Predictions of a model fitted to DFT for materials that may not exist

At the ML-r2SCAN level, BiCrO3 [Pnma] shows a bulk modulus K of 191 GPa.

At the ML-r2SCAN level, WIr3 on Si(110) shows an energy per unit interface area of 0.2 J m-2.

According to ML-r2SCAN, NaScF4 [P-3, #147] (temperature: 300) has a r2SCAN-BTE orientationally averaged lattice thermal conductivity at 300 K in the isotopically pure limit of 1.9 W/m-K.

According to ML-r2SCAN, the (210) surface plane of ZrRhSi [Pnma, #62] has a work function Φ of 4.3 eV.